ML-r2SCAN, averaged at 300 K, over all directions gives AgPaO3 [Pm-3m] a mean hole mass of 0.99 mₑ.
ML-r2SCAN+rVV10, without spin-orbit coupling, averaged at 300 K predicts that rhombohedral Sr6PrBiPdSe8 [No. 148] has a mean hole mass of 0.94 mₑ.
ML-r2SCAN predicts that triclinic Sr3Te2SeO12 [No. 2] has a hole mass of 7.3 m_e.
ML-r2SCAN predicts that monoclinic SmAcBe2O5 [No. 5] has a hole mass of 1.85 m_e.
ML-r2SCAN+rVV10 predicts that trigonal ordered Cs0.5K1.5Ba4O5 [No. 164] has a hole mass of 2.03 m_e.
ML-r2SCAN+rVV10 gives tetragonal Sr2Tl2SnBr2Cl8 [No. 139] a hole mass of 1.61 m_e.
ML-r2SCAN gives Sn3(C3O7)(GeO3) [Fm-3m] a hole mass of 3.9 m_e.
ML-r2SCAN+rVV10 predicts that triclinic C29H29NO8S2 [No. 1] has a hole mass of 15.9 m_e.
ML-r2SCAN+rVV10 gives Cs2CeS2Cl4 [C2/m] a hole mass of 4.7 m_e.
ML-r2SCAN gives hexagonal Y3CoSiS7 [No. 173] a hole mass of 2.96 m_e.
ML-r2SCAN+rVV10 predicts that monoclinic ordered GdTeSe2.25S0.75As [No. 11] has a hole mass of 0.72 m_e.
ML-r2SCAN+U predicts that La3UO7 [Cmcm] has a hole mass of 28.7 m_e.
ML-r2SCAN predicts that rhombohedral ordered AlSi0.5Sn0.5CN [No. 161] has a hole mass of 1.01 m_e.
ML-r2SCAN+U gives In11VW12O48 [Cmmm] a hole mass of 8.7 m_e.
ML-r2SCAN predicts that monoclinic gadolinium calcium oxyborate [No. 8] has a hole mass of 3.21 m_e.
ML-r2SCAN+U predicts that Cs2Fe3(P2O7)2 [P21/c] has a hole mass of 39 m_e.
ML-r2SCAN+rVV10 gives monoclinic Nd4S3Br6 [No. 15] a hole mass of 2.37 m_e.
ML-r2SCAN+rVV10 predicts that La2Nd2IBr3O4 [P-1] has a hole mass of 1.73 m_e.
ML-r2SCAN+rVV10 predicts that monoclinic RbInP2S7 [No. 5] has a hole mass of 2.05 m_e.
ML-r2SCAN predicts that cubic Rb2NaInH6 [No. 225] has a hole mass of 0.96 m_e.
ML-r2SCAN+rVV10 predicts that monoclinic GaIrCl6 [No. 5] has a hole mass of 2.44 m_e.
ML-r2SCAN gives monoclinic InGeO [No. 12] a hole mass of 0.38 m_e.
ML-r2SCAN+U predicts that monoclinic K2NaMnO4 [No. 12] has a hole mass of 7.1 m_e.
ML-r2SCAN predicts that trigonal Tl3Mg2ZnF9 [No. 164] has a hole mass of 1.90 m_e.
ML-r2SCAN+rVV10 gives cubic ordered In0.875Al0.125P [No. 216] a hole mass of 0.56 m_e.
ML-r2SCAN gives Li2YBiS4 [P2/m] a hole mass of 0.59 m_e.
ML-r2SCAN, averaged at 300 K, over all directions gives InGeS [R-3m] a mean hole mass of 0.311 mₑ.
ML-r2SCAN predicts that monoclinic ordered MgIn0.5Al0.5F4 [No. 12] has a hole mass of 2.62 m_e.
ML-r2SCAN+rVV10 gives rhombohedral NaCaCl3 [No. 148] a hole mass of 4.7 m_e.
ML-r2SCAN gives complex perovskite Ca3MgNb2O9 a hole mass of 6.0 m_e.
ML-r2SCAN+U gives WOI2 [P-1] a hole mass of 0.96 m_e.
ML-r2SCAN+rVV10 predicts that rhombohedral ZnH28C16Br2N16 [No. 148] has a hole mass of 13.1 m_e.